Machine-learning estimates, not calculations

At the ML-r²SCAN+rVV10 level, body-centered cubic Ta (110) deposited on tetragonal CuAl2 (211) shows an interface separation energy of 4.07 J m⁻².

According to ML-r²SCAN+rVV10, Ta (110) deposited on anatase-type TiO2 (001) (remark: this method failed a lab check: a work of adhesion's change between two substrates) has a work of interfacial separation per unit area of 2.7 J m⁻².

At the ML-r²SCAN+rVV10 level, hexagonal Zr5Si3 (10-10) deposited on hexagonal Si3N4 (10-10) (remark: this method failed a lab check: work of separation) shows an interface separation energy of 4.05 J m⁻².

According to ML-r²SCAN+rVV10, Pm-3m Na3OCl(100) on I41/amd HfSiO4(110) has an interface separation energy of 0.82 J m⁻².

At the ML-r²SCAN+rVV10 level, cubic HoTl (110) deposited on ζ-Fe2N-type W2C (010) shows an interface separation energy of 3.66 J m⁻².

According to ML-r²SCAN+rVV10, Fm-3m Na2Se(110) on Pa-3 MgTe2(110) has an interface separation energy of 0.89 J m⁻².

At the ML-r²SCAN+rVV10 level, CsCl-type YAg (100) deposited on rutile-type CoF2 (100) (remark: this method failed a lab check: work of separation) shows an interface separation energy of 3.18 J m⁻².

According to ML-r²SCAN+rVV10, face-centered cubic Au (110) deposited on trigonal SiO2 (10-11) (remark: this method failed a lab check: work of separation) has an interface separation energy of 1.46 J m⁻².

At the ML-r²SCAN+rVV10 level, NiAs-type RhTe (10-10) deposited on monoclinic Li3TaO4 (001) (remark: this method failed a lab check: work of separation) shows an interface separation energy of 0.33 J m⁻².

According to ML-r²SCAN+rVV10, L12 Ni3Si (100) deposited on face-centered cubic Pd (110) has an interface separation energy of 4.18 J m⁻².

At the ML-r²SCAN+rVV10 level, cubic SrHg (100) deposited on cubic Nb3Sn (100) shows an interface separation energy of 2.14 J m⁻².

According to ML-r²SCAN+rVV10, CsCl-type PrMg (110) deposited on cubic YIr2 (110) has an interface separation energy of 3.51 J m⁻².